Estimated by a model fitted to DFT

bixbyite In2O3 (Ia-3, no. 206), complex formed by cadmium incorporated on the indium sublattice and a copper interstitial defect
functional: surrogate HSE06
remark: shallow levels aren't counted
trap depth Ec − Et (+/2+): 1.96 eV

alpha-quartz SiO2 (P3221, no. 154), complex formed by beryllium incorporated on the silicon sublattice and cadmium incorporated on the silicon sublattice
functional: estimated HSE06
binding energy (Be_Si⁻ + Cd_Si⁻ -> (Be_Si–Cd_Si)²⁻, energy released on pairing): 0.88 eV

BN (F-43m), As on N's site next to Sr on B's site
functional: ML-HSE06
binding energy (As_N⁰ + Sr_B⁺ -> (As_N–Sr_B)⁺, energy released on pairing): 2.11 eV

tetragonal rutile SnO2, complex formed by scandium incorporated on the tin sublattice and silicon incorporated on the tin sublattice
functional: ML-estimated HSE06
binding energy (Sc_Sn⁻ + Si_Sn⁰ -> (Sc_Sn–Si_Sn)⁻, energy released on pairing): 0.22 eV

Ru, migration of the Cd_Ru–V_Ru pair
functional: ML-estimated r²SCAN
migration barrier: 2.46 eV

AlN, complex formed by germanium incorporated on the aluminum sublattice and tungsten incorporated on the aluminum sublattice
functional: surrogate HSE06
remark: shallow levels aren't counted
trap level Et − Ev (2−/−): 5.25 eV

InP, complex formed by fluorine incorporated on the phosphorus sublattice and a hydrogen interstitial defect
functional: ML-predicted HSE06
binding energy (F_P²⁺ + H_i⁺ -> (F_P–H_i)³⁺, energy released on pairing): 0.13 eV

HfSiO4 (I41/amd, no. 141), complex formed by scandium incorporated on the silicon sublattice and a silicon monovacancy
functional: estimated HSE06
binding energy (Sc_Si⁺ + V_Si⁰ -> (Sc_Si–V_Si)⁺, energy released on pairing): 1.64 eV